Machine-learned estimates follow: all values approximate what the named method would give, and none is a calculation or measurement. Some random noise has been added.

If you need the binding energy (positive if they attract) (between neutral defects) for the (Ga_Si–Mn_i) defect complex in zircon-type ZrSiO4, ML-HSE gives 5.5 eV.
For a complex of a cobalt substitutional on boron and a hydrogen substitutional on arsenic in cubic BAs, the complex binding energy (positive means attraction) for neutral defects at the ML-HSE level of theory is about 2.50 eV.
For the tantalum–germanium complex (Taᵢ–Ge_Sc) in cubic Sc₂O₃ (Ia-3, no. 206), ML-HSE gives the binding energy (positive if they attract) (between neutral defects) as 2.12 eV.
The ML-HSE prediction for the pair binding energy for neutral pair from neutral constituents (positive if bound) of the complex formed by a Ga-on-Al substitution and a Li-on-La substitution in rhombohedral perovskite LaAlO₃ is 0.1 eV.
Next is the S interstitial complexed with the Na interstitial (S(i)–Na(i)) in MgO (Fm-3m), where ML-HSE puts the association energy for neutral pair from neutral constituents (energy cost of separating the pair) at 4.5 eV.
The ML-HSE functional places the pairing energy for neutral pair from neutral constituents (positive = bound) for a silver–nitrogen defect pair ($\mathrm{Ag_{i}}$–$\mathrm{N_{O}}$) in C-type Sc$_{2}$O$_{3}$ at 3.8 eV.
The short answer is that the ML-HSE binding energy Eb for neutral pair from neutral constituents (isolated defects minus complex) for an Au interstitial complexed with a H interstitial in C (#227) is 2.4 eV.
For N at a substitutional site neighboring Ni at a substitutional site in cubic diamond (carbon), the binding energy (positive if they attract) (between neutral defects) expected from ML-HSE is about 5.0 eV.
This section concerns Fe on Si's site next to Re on Si's site in α-quartz SiO2 (P3221), whose binding energy for neutral defects (isolated defects minus complex) in ML-HSE is about 2.4 eV.
The complex binding energy for neutral defects (positive means attraction) obtained with ML-HSE for a vacancy of Ti next to Bi on Ti's site in rutile TiO2 (P42/mnm) is 2.8 eV.
Result for Sb on Te's site next to interstitial S in ZnTe (F-43m), ML-HSE level, binding energy (positive if they attract) (between neutral defects): 0.91 eV.
The ML-HSE result for the E_bind (energy cost of separating the pair) for neutral defects of interstitial F next to interstitial Ti in C (Fd-3m) is 4.8 eV.
The ML-HSE functional places the binding energy (positive if they attract) (between neutral defects) for a pair made of Ba at the Sc position and Pt at the Sc position in cubic scandium oxide (Ia-3, cubic) at about 0.4 eV.
According to ML-HSE, the E_bind (neutral defects, energy cost of separating the pair) for a complex of magnesium-site manganese and oxygen-site tellurium (MnMg–TeO) in MgO (magnesium monoxide) equals 0.6 eV.
For reference, the ML-HSE binding energy for neutral defects (energy released on pairing) for the titanium-silicon pair (Ti$_{i}$–Si$_{O}$) in cubic yttrium oxide is 3.7 eV.
